Output of a DFT surrogate for possibly hypothetical materials (not first-principles results):

amorphous Fe-Ni-B-Si (10 at.% Ni, 10 at.% B and 7 at.% Si, balance Fe) was studied in ML-r²SCAN (remark: a learned potential made the glass), where its formation energy equals 0.0 eV/atom. amorphous Sb-Si-Ga (17 at.% Si and 8 at.% Ga, balance Sb) was studied in ML-r2SCAN+rVV10 (remark: a learned potential made the glass), where its formation energy equals 0.1 eV/atom.